Properties predicted by machine learning for possibly hypothetical materials (not calculations)

ML-r²SCAN gives Fe0.9Ni0.04B0.06 amorphous alloy (remark: a learned potential made the glass) an E_form of 0.10 eV per atom.
ML-r2SCAN+rVV10 with HSE06 band edges predicts that ZnF2(100) [P42/mnm] with a RuAl(100) [Pm-3m] overlayer, coincidence cell 2 (remark: this method failed a lab check) has an Ec − EF at the interface of 1.51 eV.